Predictions of a model fitted to DFT for materials that may not exist.

ML-HSE06 + SOC run on GaAsP (P content 25%)/GeSn (Sn content 12.5%), (001) orientation, at the in-plane lattice constant of GaAs (remark: this method failed a lab check) finished: valence band offset (first layer relative to the second layer) = -0.89 eV
ML-HSE06 + SOC run on InGaAs (In content 43.75%)/AlSb, (110) orientation, at the in-plane lattice constant of InP (remark: this method failed a lab check) finished: valence band offset (first layer relative to the second layer) = -0.47 eV